Machine-learning estimates, not calculations

Fm-3m Li2O(111) on Pnma LaFeO3(110)
functional: ML-estimated r2SCAN+rVV10
work of separation: 0.92 J/m²

TiAl3-type NbGa3(101)/cubic CdTe(110) interface
functional: ML-estimated r2SCAN+rVV10
remark: this method failed a lab check: work of separation
work of separation: 1.24 J/m²

Mg(0001) on NiSi(210) (MnP structure)
functional: ML-estimated r2SCAN+rVV10
remark: this method has passed no lab check, and failed one on pairs that react
work of separation: 2.2 J/m²

orthorhombic CaTi2O4(001)/orthorhombic Nb2B3(111) interface
functional: ML-estimated r2SCAN+rVV10
work of separation: 2.07 J/m²

Fd-3m YPt2(100) on Pnma ZrPtGe(100)
functional: ML-estimated r2SCAN+rVV10
work of separation: 3.74 J/m²

cubic Laves phase NdMg2(111)/cubic Mo3Si(111) interface
functional: ML-estimated r2SCAN+rVV10
work of separation: 3.22 J/m²

Pnma YScO3(100) on I-42m Cu2WS4(001)
functional: ML-estimated r2SCAN+rVV10
work of separation: 0.35 J/m²

cubic AlAs(100)/cubic CsPbBr3(100) interface
functional: ML-estimated r2SCAN+rVV10
work of separation: 1.01 J/m²

hexagonal VP(10-10)/rhombohedral Y6WO12(01-12) interface
functional: ML-estimated r2SCAN+rVV10
remark: this method failed a lab check: work of separation
work of separation: 1.37 J/m²

tetragonal CuAl2(101)/trigonal Ta2C(01-11) interface
functional: ML-estimated r2SCAN+rVV10
work of separation: 3.09 J/m²

orthorhombic FeSe2(010)/hexagonal Na3P(10-10) interface
functional: ML-estimated r2SCAN+rVV10
work of separation: 0.63 J/m²

orthorhombic Ti9Se2(010)/orthorhombic TiSi(001) interface
functional: ML-estimated r2SCAN+rVV10
work of separation: 3.31 J/m²

cubic Co2MnSi(211)/L21 Co2FeSi(100) interface
functional: ML-estimated r2SCAN+rVV10
work of separation: 4.41 J/m²

orthorhombic Nb2C(100)/orthorhombic Mo2C(010) interface
functional: ML-estimated r2SCAN+rVV10
work of separation: 5.02 J/m²

cubic TbHg(110)/oP10-CrB4(001) interface
functional: ML-estimated r2SCAN+rVV10
work of separation: 3.04 J/m²

Pm-3m HfRu(110) on P63/mmc Co(10-11)
functional: ML-estimated r2SCAN+rVV10
work of separation: 4.56 J/m²